amorphous P₀.₈₃Si₀.₁₇O₂.₄₁₅
functional: ML-r2SCAN meta-GGA
remark: a learned potential made the glass
static dielectric constant: 4.90

amorphous As₀.₁₃Sb₀.₃₈Se₀.₄₇S₀.₀₂
functional: ML-r2SCAN+rVV10
remark: a learned potential made the glass
formation energy: -0.12 eV/atom

MoH17C10N3O14 in P2/c, (11-1) surface
functional: ML-r2SCAN meta-GGA
surface energy: 0.18 J/m2

NaAuF3 in P21/c
functional: ML-HSE06 hybrid DFT
estimated band gap: 2.60 eV

Y3SbTe6 in C2/m, (20-1) surface
functional: ML-r2SCAN+rVV10
surface energy: 0.32 J/m2

orthorhombic Ag₃Sn (100)/orthorhombic SrSi₆N₈ (100)
functional: ML-r2SCAN+rVV10
remark: this method failed a lab check
work of separation: 1.42 J/m²

Cs₄Sr₄Zn₃Sb₃H₉ in P4/nmm, tetragonal
functional: ML-r2SCAN+rVV10
formation energy: -0.57 eV/atom

InAs/Cd0.125Mg0.875S0.625Se0.375 on GaAs(001)
functional: ML-HSE06 + SOC
remark: this method failed a lab check
hole barrier from the first layer into the second: 2.15 eV

TaV₂(311) in Fd-3m, cubic
functional: ML-r2SCAN meta-GGA
work function: 4.01 eV

Ti₃Cr₃H₄S₆ in P-62m, hexagonal
functional: ML-r2SCAN meta-GGA
shear modulus: 59 GPa

interface between Cr (110) and corundum-type Ga₂O₃ (01−12)
functional: ML-r2SCAN+rVV10 with HSE06 band edges
electron barrier: 0.69 eV

NaB₇C₂N₆ in Pmc2₁, orthorhombic
functional: ML-r2SCAN+rVV10
shear modulus: 88 GPa

InCrF₄ in C2/c, monoclinic
functional: ML-HSE06 hybrid DFT
electronic permittivity: 3.57

amorphous AlTeOxNy (Al:Te = 84:16, O:N = 75:25)
functional: ML-r2SCAN meta-GGA
remark: a learned potential made the glass
estimated gap with tail states: 2.57 eV

amorphous Ge₀.₁₁Sb₀.₁₇Se₀.₄₃S₀.₂₉
functional: an ML model of a learned potential
density: 4.04 g/cm³

Nb₆OsPt in Pm-3, cubic
functional: ML-r2SCAN meta-GGA
estimated band gap: 0.00 eV

fcc Al (111)/γ-AgI (111)B
functional: ML-r2SCAN+rVV10
remark: this method failed a lab check
work of separation: 0.61 J/m²

GaSc₃O₆ in P2₁, monoclinic, Mg_Ga
functional: ML-DD-RSH-CAM
remark: further charges may be stable
transition level above valence band (+1/0): 1.30 eV

amorphous Nb29Zr28Mo27Sc16 oxide
functional: ML-r2SCAN with HSE06's shift
remark: a learned potential made the glass; this method failed a lab check
estimated Tauc gap: 4.09 eV

Cr₂Sn₅Mo₃O₂₅ in Cc, monoclinic
functional: ML-r2SCAN+rVV10
estimated band gap: 1.90 eV

B₃O₃N in R-3m, rhombohedral, B_N
functional: ML-r2SCAN with HSE06 band edges
remark: further charges may be stable
transition level above valence band (0/-1): 3.94 eV

Ba5P8 in C2/m, Ba migration by the vacancy mechanism, charge: 2, path: the easiest
functional: ML-r2SCAN+rVV10 on a learned potential's paths
migration barrier: 1.31 eV

Rb₂TiGa₆Se₄O₂₁ in P-1, triclinic
functional: ML-r2SCAN meta-GGA
hole mass: 13.1 m_e

hexagonal CuS (0001)/rhombohedral BaTiO₃ (11-20), coincidence cell 2
functional: ML-r2SCAN+rVV10
remark: this method failed a lab check
work of separation: 0.82 J/m²

TiTaSiBO₈ in I-4m2, tetragonal
functional: ML-r2SCAN meta-GGA
bulk modulus: 269 GPa

YScO3/SrSnO3 on Sr0.5Pb0.5Zr0.25Ti0.75O3(001)
functional: an ML model of a dielectric-dependent hybrid + SOC
remark: this method failed a lab check
electron barrier from the first layer into the second: -3.00 eV

AlInNb₂O₈ in Cmm2, orthorhombic
functional: ML-HSE06 hybrid DFT
estimated band gap: 3.86 eV

C18H30CdN4Ni6S2 in P-1
functional: ML-r2SCAN+rVV10
mean electron effective mass: 10.4 m_e

MgAs₄ in P4₁2₁2, tetragonal, Ge_As, optimal growth conditions for forming the defect
functional: ML-r2SCAN with HSE06 band edges
remark: further charges may be stable
formation energy with Fermi level in mid gap: 0.45 eV

GaGeB₄As₇ in P4₁22, tetragonal, temperature: 300
functional: ML-r2SCAN+rVV10
mean lattice thermal conductivity with one isotope of each element at 300 K by the Boltzmann equation in r2SCAN: 20.1 W/(m K)

MnP₂TeO₇ in P-1, triclinic
functional: ML-HSE06 hybrid DFT
electronic permittivity: 3.11

Rh₂Pt₂Au in C2/m, monoclinic
functional: ML-HSE06 hybrid DFT
estimated band gap: 0.00 eV